Neural-network predictions for possibly hypothetical materials.

crystal; space group; system; functional; remark; valence band maximum below the vacuum level [eV]
(10-11)-oriented Sr3Y4O9 surface; R32; -; ML-r2SCAN+rVV10; -; 4.81
LiSnS3; P-1; (010) surface; ML-r2SCAN+rVV10; -; 6.15
SO2; Pnma; (001) surface; ML-r2SCAN+D4; -; 8.22
(010)-oriented BeAl8HgP8Se2 surface; P21/c; -; ML-r2SCAN; -; 5.73
(100)-oriented K5Nd4Si4O16F surface; I-4; -; ML-r2SCAN; 4f levels left out; 4.76
(11-26)-oriented Bi2O3 surface; R-3m; -; ML-r2SCAN+D4; -; 4.79
Li3GdF6; R-3; (11-20) surface; ML-r2SCAN; -; 8.25
(121)-oriented MgBr2 surface; Pbca; -; ML-r2SCAN; -; 7.37
(110)-oriented LiSrMnMoO6 surface; Pna21; -; ML-r2SCAN; -; 4.59
(10-2)-oriented Ga5TeAs3O15 surface; P21/m; -; ML-r2SCAN; -; 7.00
(102)-oriented SrNiO2 surface; Pnma; -; ML-r2SCAN; -; 3.15
(100)-oriented Rb2CO3 surface; P21/c; -; ML-r2SCAN+rVV10; -; 3.88
(01-12)-oriented LaThB2CN3 surface; R32; -; ML-r2SCAN; -; 3.02
(11-20)-oriented Pb5Ta3O12F surface; P63/m; -; ML-r2SCAN; -; 5.63
(012)-oriented Hf3SnO7 surface; Pca21; -; ML-r2SCAN+rVV10; -; 5.61
LiBiUS4; Imma; (121) surface; ML-r2SCAN+rVV10; -; 5.02